This document contains no calculations or measurements, only machine-learned estimates of what each named method would give. Some random noise has been added.

The relaxed separation work (lower of the values for leaving the impurity on the film or on the substrate) obtained with estimated r2SCAN for an interface holding an amount of titanium equivalent to 1.22 ML between Tl (0001) and MoSi2 (001) (remark: not checked against measurements) is 1.9 J/m^2.
For Ag (111) in contact with Hf-terminated HfB2 (0001) across an interface containing 8.4e14 atoms/cm² of nitrogen (remark: not checked against measurements), the estimated r2SCAN relaxed work of adhesion is about 0.8 J/m^2.
For a system consisting of the Cu (001)/MoSi2 (001) junction incorporating 0.62 ML of nitrogen (remark: this method has passed no lab check, and failed one on pairs that react), the estimated r2SCAN+rVV10 relaxed work of separation is 2.0 J/m^2.
Estimated r2SCAN+rVV10 interfacial work of separation (both surfaces relaxed, impurity retained by the one that binds it more strongly) for the Ag (111)/TiSi-terminated Ti5Si3 (10-11) boundary decorated with 6.6e14 oxygen atoms per square centimetre (remark: this method has passed no lab check, and failed one on pairs that react): about 1.27 J/m^2.
With the estimated r2SCAN functional, the work of adhesion (energy per area to part the interface into relaxed surfaces, leaving the impurity where the energy is lower) for Li2O (111) covered first with an amount of fluorine equivalent to 3/4 ML and then with Rh (111) (remark: not checked against measurements) works out to 0.1 J/m^2.
The table lists the estimated r2SCAN+rVV10 work of separation (relaxed separated slabs minus the joined interface, per unit area, with the impurity on its preferred side) for Ta (110) on C-terminated Ti3AlC (111) with sulfur at 0.38 monolayer coverage between them (remark: this method has passed no lab check, and failed one on pairs that react) as 2.91 J/m^2.
For a system consisting of the Cu (001)/Al-terminated V2AlC (0001) interface after the addition of 0.62 ML of carbon (remark: this method has passed no lab check, and failed one on pairs that react), the estimated r2SCAN+rVV10 relaxed separation work (lower of the values for leaving the impurity on the film or on the substrate) is 2.08 J/m^2.
What does estimated r2SCAN give for the relaxed film-substrate work of separation of the Rh (111)/corundum-structured In2O3 (0001) junction incorporating a sheet density of 1.4e15 silicon atoms per cm² (remark: not checked against measurements)? 1.3 J/m^2.
Here the work of separation (relaxed separated slabs minus the joined interface, per unit area, with the impurity on its preferred side) for the NiAl (110)/Y-terminated YB2 (11-21) boundary decorated with oxygen at an areal density of 5.6 nm^-2 (remark: this method has passed no lab check, and failed one on pairs that react) is given by estimated r2SCAN+rVV10 as about 0.7 J/m^2.
Evaluating the film-substrate work of separation (including relaxation, with the impurity remaining on the surface where it is more stable) for Sc (0001) on Ta-terminated Ta2B (001) with carbon at 0.40 monolayer coverage where the two meet (remark: not checked against measurements) with estimated r2SCAN gives 3.3 J/m^2.
Modelling the interface between Au (111) and NbC (110) containing a sheet density of 4.0e14 nitrogen atoms per cm² (remark: this method has passed no lab check, and failed one on pairs that react) with estimated r2SCAN+rVV10, one finds that the relaxed interfacial work of separation is about 1.47 J/m^2.
Q: What is the estimated r2SCAN relaxed separation energy per unit area for Sn (100) deposited over silicon at 0.62 monolayer coverage on RuSi (110) (remark: not checked against measurements)? A: 1.10 J/m^2.
As for TiAl (101) in contact with tetragonal zirconia-structured HfO2 (001) across an interface containing 6.5e14 atoms/cm² of oxygen (remark: this method failed a lab check: a work of adhesion's change between two substrates), the work of adhesion (energy per area to part the interface into relaxed surfaces, leaving the impurity where the energy is lower) with estimated r2SCAN+rVV10 comes out at 1.9 J/m^2.
If estimated r2SCAN+rVV10 is used for an interface holding carbon at 7.8 atoms per nm² between Pd (111) and MoB (112) (remark: this method has passed no lab check, and failed one on pairs that react), the resulting separation energy per unit area (after relaxation, impurity kept on the side that minimizes the energy) is about 2.99 J/m^2.
Checked the estimated r2SCAN+rVV10 relaxed separation work for Cu (111) deposited over fluorine at 0.25 monolayer coverage on Si-terminated W5Si3 (110) (remark: this method has passed no lab check, and failed one on pairs that react) and got about 1.5 J/m^2.
The short answer is that the estimated r2SCAN+rVV10 relaxed work of separation (impurity left on the energetically preferred surface) for the Pt (001)/PtCoO2 (11-20) boundary decorated with oxygen at 1/4 monolayer coverage (remark: this method has passed no lab check, and failed one on pairs that react) is about 2.7 J/m^2.
